Crystal; Symmetry; Theory; Result
La₂Cu₂SnP₂O₁₂; P2₁/m; ML-r²SCAN; electronic dielectric permittivity εel (r2SCAN meta-GGA) 3.70
Mg2InAsTe2; P63mc; ML-r²SCAN; electronic dielectric permittivity εel (r2SCAN meta-GGA) 6.70
K₂VSbS₅; P2₁/m; ML-r²SCAN; electronic dielectric permittivity εel (r2SCAN meta-GGA) 4.79
Ti(AsO₄)F; C2/c; ML-HSE; ion-clamped dielectric constant 3.62